* amorphous Dy<sub>0.8</sub>Si<sub>0.2</sub>O<sub>1.6</sub>/Ge: ML-r2SCAN with hybrid band edges (remark: a learned potential made the glass; this method failed a lab check; 4f levels left out) electron barrier 2.9 eV
* amorphous Be<sub>0.7</sub>B<sub>0.3</sub>O<sub>1.15</sub>/GaN: ML-r2SCAN with hybrid band edges (remark: a learned potential made the glass; this method failed a lab check) electron barrier 3.7 eV
* amorphous Zn0.8Ba0.2S1 on 4H-SiC: ML-r2SCAN with hybrid band edges (remark: a learned potential made the glass; this method failed a lab check) electron barrier 0.2 eV
* amorphous Hf<sub>0.6</sub>Mg<sub>0.4</sub>O<sub>1.6</sub>/AlGaAs<sub>2</sub>: ML-r2SCAN with hybrid band edges (remark: a learned potential made the glass; this method failed a lab check) electron barrier 1.4 eV
* amorphous Nb1O1.82N0.45 on Si: ML-r2SCAN with hybrid band edges (remark: a learned potential made the glass; this method failed a lab check) electron barrier -0.1 eV
* amorphous YScO3 on InP: ML-r2SCAN with hybrid band edges (remark: a learned potential made the glass; this method failed a lab check) electron barrier 2.5 eV
* amorphous La0.9Y0.1O1.5 on GaN: ML-r2SCAN with hybrid band edges (remark: a learned potential made the glass; this method failed a lab check) electron barrier 1.7 eV
* amorphous Al<sub>0.9</sub>Si<sub>0.1</sub>O<sub>1.33</sub>N<sub>0.15</sub>/SiGe: ML-r2SCAN with hybrid band edges (remark: a learned potential made the glass; this method failed a lab check) electron barrier 2.0 eV
* amorphous Zr<sub>0.9</sub>Mg<sub>0.1</sub>O<sub>1.9</sub>/4H-SiC: ML-r2SCAN with hybrid band edges (remark: a learned potential made the glass; this method failed a lab check) electron barrier 0.4 eV
* amorphous Ta<sub>0.9</sub>Zn<sub>0.1</sub>O<sub>2.35</sub>/1L-MoS<sub>2</sub>: ML-r2SCAN with hybrid band edges (remark: a learned potential made the glass; this method failed a lab check) electron barrier 1.2 eV
* amorphous Be<sub>0.8</sub>Ta<sub>0.2</sub>O<sub>1.11</sub>N<sub>0.12</sub>/1L-MoTe<sub>2</sub>: ML-r2SCAN with hybrid band edges (remark: a learned potential made the glass; this method failed a lab check) electron barrier 1.8 eV
* amorphous Sn0.9Ca0.1O1.95 on GaN: ML-r2SCAN with hybrid band edges (remark: a learned potential made the glass; this method failed a lab check) electron barrier -1.0 eV
* amorphous Sc<sub>0.7</sub>La<sub>0.3</sub>O<sub>0.6</sub>N<sub>0.6</sub>/4H-SiC: ML-r2SCAN with hybrid band edges (remark: a learned potential made the glass; this method failed a lab check) electron barrier -0.3 eV
* amorphous Y0.8Hf0.2O0.97N0.42 on monolayer WSe2: ML-r2SCAN with hybrid band edges (remark: a learned potential made the glass; this method failed a lab check) electron barrier 2.3 eV
* amorphous Sb<sub>2</sub>O<sub>5</sub>/AlGaAs<sub>2</sub>: ML-r2SCAN with hybrid band edges (remark: a learned potential made the glass; this method failed a lab check) electron barrier -1.1 eV
* amorphous Hf<sub>0.9</sub>Sc<sub>0.1</sub>O<sub>1.95</sub>/GaN: ML-r2SCAN with hybrid band edges (remark: a learned potential made the glass; this method failed a lab check) electron barrier 1.9 eV
* amorphous P0.6Al0.4O2.1 on Si: ML-r2SCAN with hybrid band edges (remark: a learned potential made the glass; this method failed a lab check) electron barrier 3.3 eV
* amorphous Al0.8Hf0.2O1.6 on 3C-SiC: ML-r2SCAN with hybrid band edges (remark: a learned potential made the glass; this method failed a lab check) electron barrier 2.5 eV
* amorphous Si<sub>x</sub>Pb<sub>1−x</sub>O<sub>2</sub> (x = 0.6)/4H-SiC: ML-r2SCAN with hybrid band edges (remark: a learned potential made the glass; this method failed a lab check) electron barrier 0.8 eV
* amorphous Hf<sub>0.9</sub>Si<sub>0.1</sub>O<sub>1.45</sub>N<sub>0.36</sub>/1L-MoSe<sub>2</sub>: ML-r2SCAN with hybrid band edges (remark: a learned potential made the glass; this method failed a lab check) electron barrier 1.7 eV
* amorphous Ta0.9Hf0.1O2.45 on 4H-SiC: ML-r2SCAN with hybrid band edges (remark: a learned potential made the glass; this method failed a lab check) electron barrier 0.4 eV
* amorphous Er<sub>0.7</sub>Ca<sub>0.3</sub>O<sub>1.35</sub>/1L-WS<sub>2</sub>: ML-r2SCAN with hybrid band edges (remark: a learned potential made the glass; this method failed a lab check; 4f levels left out) electron barrier 3.0 eV
* amorphous B<sub>0.8</sub>Ga<sub>0.2</sub>O<sub>1.5</sub>/Si<sub>3</sub>Ge: ML-r2SCAN with hybrid band edges (remark: a learned potential made the glass; this method failed a lab check) electron barrier 2.7 eV
* amorphous Sr<sub>0.7</sub>Ga<sub>0.3</sub>O<sub>1.15</sub>/4H-SiC: ML-r2SCAN with hybrid band edges (remark: a learned potential made the glass; this method failed a lab check) electron barrier -0.3 eV
* amorphous Sm0.7B0.3O1.5 on monolayer WS2: ML-r2SCAN with hybrid band edges (remark: a learned potential made the glass; this method failed a lab check; 4f levels left out) electron barrier 3.1 eV
* amorphous Zn<sub>x</sub>Ca<sub>1−x</sub>O (x = 0.6)/GaN: ML-r2SCAN with hybrid band edges (remark: a learned potential made the glass; this method failed a lab check) electron barrier 0.0 eV
* amorphous Si<sub>0.6</sub>Sr<sub>0.4</sub>O<sub>0.97</sub>N<sub>0.42</sub>/1L-WS<sub>2</sub>: ML-r2SCAN with hybrid band edges (remark: a learned potential made the glass; this method failed a lab check) electron barrier 2.8 eV
* amorphous Ti<sub>0.8</sub>P<sub>0.2</sub>O<sub>2.1</sub>/4H-SiC: ML-r2SCAN with hybrid band edges (remark: a learned potential made the glass; this method failed a lab check) electron barrier 0.1 eV
* amorphous La<sub>0.8</sub>Nb<sub>0.2</sub>O<sub>1.7</sub>/GaN: ML-r2SCAN with hybrid band edges (remark: a learned potential made the glass; this method failed a lab check) electron barrier 1.7 eV
* amorphous Tm<sub>0.7</sub>Si<sub>0.3</sub>O<sub>1.65</sub>/GaN: ML-r2SCAN with hybrid band edges (remark: a learned potential made the glass; this method failed a lab check; 4f levels left out) electron barrier 2.3 eV
* amorphous B<sub>0.7</sub>Sn<sub>0.3</sub>O<sub>1.65</sub>/GaN: ML-r2SCAN with hybrid band edges (remark: a learned potential made the glass; this method failed a lab check) electron barrier 1.2 eV
* amorphous Ca<sub>0.6</sub>La<sub>0.4</sub>O<sub>1.2</sub>/4H-SiC: ML-r2SCAN with hybrid band edges (remark: a learned potential made the glass; this method failed a lab check) electron barrier -0.4 eV